Estimates for ideal, clean interfaces

| Compound | Theory | Remark | W_sep [J/m2] |
|---|---|---|---|
| hexagonal YCu5(10-10)/cubic PbF2(111) interface | estimated r2SCAN+rVV10 | this method failed a lab check: work of separation | 1.38 |
| InSe(0001) (P-6m2)/trigonal CaZn2P2(0001) interface | estimated r2SCAN+rVV10 | - | 0.44 |